Machine-learning estimates for materials that may not exist (not simulated directly):

We ran ML-DFT (r2SCAN) on the interface between Ta3Re and a-HfO2 (remark: a learned potential made the glass; this method failed a lab check) and found that its effective work function is 3.76 eV.

We ran ML-DFT (r2SCAN) on the interface between Re3Pt and a-ZrO2 (remark: a learned potential made the glass; this method failed a lab check) and found that its effective work function is 4.44 eV.

We ran ML-DFT (r2SCAN) on the interface between largely disordered ScBe and a-HfO2 (remark: a learned potential made the glass; this method failed a lab check) and found that its effective work function is 3.44 eV.

We ran ML-DFT (r2SCAN) on the interface between Ru3Sc and a-ZrO2 (remark: a learned potential made the glass; this method failed a lab check) and found that its effective work function is 4.02 eV.